Estimates for ideal, clean interfaces

According to ML-estimated r²SCAN+rVV10, P4/mbm Nb3B2(110) on Im-3m Na(110) has an interface separation energy of 1.55 J/m^2.
At the ML-estimated r²SCAN+rVV10 level, Nb₃Al₂C(100) deposited on PtTe₂(0001) shows an interface separation energy of 1.53 J/m^2.
According to ML-estimated r²SCAN+rVV10, RbLaS₂(10-14) deposited on t-ZrO₂(100) has an interface separation energy of 0.66 J/m^2.
According to ML-estimated r²SCAN+rVV10, Ru(10-10) deposited on RbO(011) (remark: this method failed a lab check: work of separation) has an interface separation energy of 0.72 J/m^2.